## La2YGa3O9 (I-4)
ML-r2SCAN meta-GGA results
static dielectric constant: 23